Fm-3m Ag(110) on P63/mmc InGaO3(11-20); ML-r²SCAN+rVV10 with HSE06 band edges (remark: this method failed a lab check); n-type SBH 0.43 eV
hexagonal PtSn(10$\bar{1}$1)/cubic C(110) contact, fit 4; ML-r²SCAN+rVV10 with HSE06 band edges (remark: this method failed a lab check); n-type SBH 4.17 eV
rhombohedral PdCoO$_{2}$(01$\bar{1}$2)/tetragonal Ba$_{4}$As$_{2}$O(001) contact; ML-r²SCAN+rVV10 with HSE06 band edges (remark: this method failed a lab check); n-type SBH 0.78 eV
tetragonal FeNi(101)/orthorhombic BiGaO$_{3}$(001) contact, fit 2; ML-r²SCAN+rVV10 with HSE06 band edges (remark: this method failed a lab check); n-type SBH 0.82 eV
cubic NiAl(110)/tetragonal ScPO$_{4}$(100) contact; ML-r²SCAN+rVV10 with HSE06 band edges (remark: this method failed a lab check); n-type SBH 1.97 eV
Im-3m Ta(100) on F-43m ScAuSn(110); ML-r²SCAN+rVV10 with HSE06 band edges (remark: this method failed a lab check); n-type SBH 0.34 eV
tetragonal Zr$_{2}$Ni(211)/tetragonal AlInP$_{2}$(100) [zincblende (110)] contact; ML-r²SCAN+rVV10 with HSE06 band edges (remark: this method failed a lab check); n-type SBH 0.89 eV
Im-3m Na(100) on P-6m2 GaSe(0001); ML-r²SCAN+rVV10 with HSE06 band edges (remark: this method failed a lab check); n-type SBH 0.25 eV
hexagonal Zr(10$\bar{1}$1)/orthorhombic SrN$_{6}$(011) contact; ML-r²SCAN+rVV10 with HSE06 band edges (remark: this method failed a lab check); n-type SBH 1.22 eV
cubic Na(110)/tetragonal SnO$_{2}$(100) contact; ML-r²SCAN+rVV10 with HSE06 band edges (remark: this method failed a lab check); n-type SBH -0.61 eV
cubic Bi$_{2}$Ir$_{2}$O$_{7}$(100)/SiO$_{2}$(110) (I$\bar{4}$2d) contact, fit 4; ML-r²SCAN+rVV10 with HSE06 band edges (remark: this method failed a lab check); n-type SBH 3.58 eV
tetragonal In(110)/cubic NaF(100) contact, fit 2; ML-r²SCAN+rVV10 with HSE06 band edges (remark: this method failed a lab check); n-type SBH 3.56 eV
Fm-3m Ca(100) on P4/nmm Bi2OS2(001); ML-r²SCAN+rVV10 with HSE06 band edges (remark: this method failed a lab check); n-type SBH -0.51 eV
hexagonal MoP(0001)/tetragonal ScVO$_{4}$(101) contact; ML-r²SCAN+rVV10 with HSE06 band edges (remark: this method failed a lab check); n-type SBH 0.29 eV
cubic NbIr$_{3}$(110)/orthorhombic Ba$_{2}$ZnBi$_{2}$(011) contact; ML-r²SCAN+rVV10 with HSE06 band edges (remark: this method failed a lab check); n-type SBH 0.25 eV
hexagonal HfB$_{2}$(11$\bar{2}$0)/cubic Li$_{2}$S(111) contact; ML-r²SCAN+rVV10 with HSE06 band edges (remark: this method failed a lab check); n-type SBH 1.68 eV